# Learned estimates of DFT results for known or invented materials

At the ML-r2SCAN level, monoclinic CsAgTiSe2S [P21/m] shows an electronic part of the relative permittivity at the r²SCAN level of 7.42.
According to ML-r2SCAN, tetragonal HfTiO4 [I41/amd] has an ε∞ of 4.70.
At the ML-r2SCAN level, rhombohedral CaPb3S4 [R-3m] shows an electronic part of the relative permittivity at the r²SCAN level of 9.7.
At the ML-HSE06 level, monoclinic V3In2BiO12 [C2/c] shows an ε∞ of 4.42.
At the ML-r2SCAN level, monoclinic Mg2HgCd2Se5 [C2] shows an electronic part of the relative permittivity at the r²SCAN level of 5.92.
At the ML-r2SCAN level, ScCuS2 [Pnma] shows an ε∞ of 8.8.
At the ML-HSE06 level, rhombohedral Ba2AsSbO6 [R-3] shows an ε∞ of 5.35.
According to ML-r2SCAN, rhombohedral LiMgSiPS6 [R3] has an electronic part of the relative permittivity at the r²SCAN level of 4.60.